Estimates for ideal, clean interfaces

{"compound": "hexagonal PdTe(10-10)/rhombohedral Bi4Se3(0001) interface", "method": "surrogate r²SCAN+rVV10", "work of separation (WoS) [J m⁻²]": 0.41}
{"compound": "cubic ZrB12(100)/cubic HfB12(100) interface", "method": "surrogate r²SCAN+rVV10", "work of separation (WoS) [J m⁻²]": 5.72}
{"compound": "Pm-3m AuZn(111) on Pm-3m TiIr3(100)", "method": "surrogate r²SCAN+rVV10", "work of separation (WoS) [J m⁻²]": 3.85}
{"compound": "rutile IrO2(100)/cubic HfO2(111) interface", "method": "surrogate r²SCAN+rVV10", "remark": "this method failed a lab check: work of separation", "work of separation (WoS) [J m⁻²]": 2.7}
{"compound": "rock-salt LiF(100)/rocksaline MgMoN2(10-12) interface", "method": "surrogate r²SCAN+rVV10", "work of separation (WoS) [J m⁻²]": 0.64}
{"compound": "tetragonal NiSi3P4(100)/HfO2(010) [Pbca] interface", "method": "surrogate r²SCAN+rVV10", "work of separation (WoS) [J m⁻²]": 1.31}
{"compound": "bcc Cs(100)/trigonal IrGe4(10-11) interface", "method": "surrogate r²SCAN+rVV10", "work of separation (WoS) [J m⁻²]": 1.25}
{"compound": "Ca(001) in contact with ZrO2(101) (tetragonal zirconia type)", "method": "surrogate r²SCAN+rVV10", "remark": "this method failed a lab check: a work of adhesion's change between two substrates", "interfacial cleavage energy [J m⁻²]": 1.22}
{"compound": "P-3m1 PtSe2(0001) on P6/mmm SrAg5(11-21)", "method": "surrogate r²SCAN+rVV10", "work of separation (WoS) [J m⁻²]": 1.04}
{"compound": "cubic LaB6(111)/trigonal MgAl2C2(0001) interface", "method": "surrogate r²SCAN+rVV10", "remark": "this method failed a lab check: work of separation", "work of separation (WoS) [J m⁻²]": 1.15}
{"compound": "AgMg(110) on TiSi2(111) (C49 structure)", "method": "surrogate r²SCAN+rVV10", "remark": "this method has passed no lab check, and failed one on pairs that react", "interfacial cleavage energy [J m⁻²]": 1.77}
{"compound": "Pm-3m TiTc(100) on P6/mmm YGa2(10-11)", "method": "surrogate r²SCAN+rVV10", "work of separation (WoS) [J m⁻²]": 3.38}
{"compound": "cubic SnF3(100)/cubic BaZrO3(100) interface", "method": "surrogate r²SCAN+rVV10", "work of separation (WoS) [J m⁻²]": 1.28}
{"compound": "cubic MgPd(110)/cubic TaC(100) interface", "method": "surrogate r²SCAN+rVV10", "work of separation (WoS) [J m⁻²]": 1.94}
{"compound": "Pmmn TaNi3(010) on Cmc21 Mg2PN3(100)", "method": "surrogate r²SCAN+rVV10", "remark": "this method failed a lab check: work of separation", "work of separation (WoS) [J m⁻²]": 2.31}
{"compound": "B2 VTc(100)/cubic ScS(100) interface", "method": "surrogate r²SCAN+rVV10", "work of separation (WoS) [J m⁻²]": 2.55}
{"compound": "orthorhombic IrSi(101)/cubic Ar(111) interface", "method": "surrogate r²SCAN+rVV10", "remark": "this method failed a lab check: work of separation", "work of separation (WoS) [J m⁻²]": 0.21}
{"compound": "C49 ZrSi2(010)/hexagonal NbSe2(0001) interface", "method": "surrogate r²SCAN+rVV10", "work of separation (WoS) [J m⁻²]": 2.21}
{"compound": "hexagonal V2AlC(0001)/cubic LaPb3(111) interface", "method": "surrogate r²SCAN+rVV10", "work of separation (WoS) [J m⁻²]": 2.92}
{"compound": "β-In2S3(001)/cubic ZnS(100) interface", "method": "surrogate r²SCAN+rVV10", "work of separation (WoS) [J m⁻²]": 0.92}
{"compound": "hexagonal Tm(10-10)/rock-salt NdTe(100) interface", "method": "surrogate r²SCAN+rVV10", "work of separation (WoS) [J m⁻²]": 1.48}
{"compound": "cubic CoAl(110)/tetragonal Pb2ZrTiO6(110) [perovskite (100)] interface", "method": "surrogate r²SCAN+rVV10", "remark": "this method failed a lab check: work of separation", "work of separation (WoS) [J m⁻²]": 1.71}
{"compound": "orthorhombic GeF2(101)/perovskite YCrO3(110) interface", "method": "surrogate r²SCAN+rVV10", "work of separation (WoS) [J m⁻²]": 1.22}
{"compound": "CuPd(110) in contact with Al-terminated 211 MAX-structured Ta2AlC(0001)", "method": "surrogate r²SCAN+rVV10", "remark": "this method has passed no lab check, and failed one on pairs that react", "interfacial cleavage energy [J m⁻²]": 4.18}